Machine-learning estimates, not calculations

Crystal	Symmetry	Case	Theory	Remark	Result
cubic diamond (C)	-	phosphorus on a lattice site neighboring manganese at an interstitial site (P_C–Mn_i)	estimated DFT-HSE06	shallow levels aren't counted	transition level above valence band (0/-1) 5.23 eV
3C-CSi	-	substitutional tellurium on the silicon site neighboring potassium at an interstitial site (Te_Si–K_i)	ML-predicted DFT-HSE06	shallow levels aren't counted	transition level above valence band (+3/+1) 1.91 eV
hexagonal La2O3	P-3m1	C on O's site next to a vacancy of La	ML-estimated DFT-HSE06	shallow levels aren't counted	transition level above valence band (-4/-5) 4.34 eV
Si	-	iodine on a lattice site neighboring chlorine at an interstitial site (I_Si–Cl_i)	ML-predicted DFT-HSE06	shallow levels aren't counted	transition level above valence band (+2/+1) 0.63 eV
m-O2Zr	-	substitutional carbon on the oxygen site neighboring a zirconium vacancy (C_O–V_Zr)	surrogate DFT-HSE06	shallow levels aren't counted	transition level above valence band (+2/0) 2.76 eV
sapphire (Al2O3)	-	substitutional lithium on the aluminum site neighboring substitutional zinc on the aluminum site (Li_Al–Zn_Al)	estimated DFT-HSE06	shallow levels aren't counted	transition level above valence band (-1/-2) 1.65 eV
aluminum nitride (AlN)	-	substitutional tellurium on the nitrogen site neighboring an aluminum vacancy (Te_N–V_Al)	ML-predicted DFT-HSE06	shallow levels aren't counted	transition level above valence band (+3/+2) 0.96 eV
rutile TiO2	P42/mnm	P on Ti's site next to Sn on Ti's site	ML-estimated DFT-HSE06	shallow levels aren't counted	transition level above valence band (+1/-1) 3.06 eV
HfO2	Pca21	Y on Hf's site next to interstitial vanadium (V, which isn't a vacancy)	surrogate DFT-HSE06	shallow levels aren't counted	transition level above valence band (+3/+2) 0.24 eV
indium phosphide (InP)	-	substitutional carbon on the phosphorus site neighboring substitutional potassium on the indium site (C_P–K_In)	ML-DFT-HSE06	shallow levels aren't counted	transition level above valence band (+1/-1) 0.31 eV
monoclinic Ga2O3	-	substitutional phosphorus on the oxygen site neighboring lithium at an interstitial site (P_O–Li_i)	ML-DFT-HSE06	shallow levels aren't counted	transition level above valence band (+4/+2) 1.47 eV
c-In2O3	-	substitutional sulfur on the oxygen site neighboring substitutional zinc on the indium site (S_O–Zn_In)	estimated DFT-HSE06	shallow levels aren't counted	transition level above valence band (+5/+3) 1.19 eV
HfZrO4	Pc	C on O's site next to Si on Zr's site, an ordered alloy	ML-predicted DFT-HSE06	shallow levels aren't counted	transition level above valence band (+6/+4) 2.23 eV
hafnon (HfO4Si)	-	substitutional aluminum on the silicon site neighboring a silicon vacancy (Al_Si–V_Si)	estimated DFT-HSE06	shallow levels aren't counted	transition level above valence band (+1/0) 0.59 eV
rutile O2Sn	-	substitutional copper on the tin site neighboring lithium at an interstitial site (Cu_Sn–Li_i)	ML-estimated DFT-HSE06	shallow levels aren't counted	transition level above valence band (-1/-2) 1.62 eV
α-quartz GeO2	-	substitutional nitrogen on the oxygen site neighboring substitutional sulfur on the oxygen site (N_O–S_O)	ML-estimated DFT-HSE06	shallow levels aren't counted	transition level above valence band (+2/+1) 1.32 eV
wurtzite BeO	-	substitutional nitrogen on the oxygen site neighboring a beryllium vacancy (N_O–V_Be)	ML-DFT-HSE06	shallow levels aren't counted	transition level above valence band (0/-1) 2.65 eV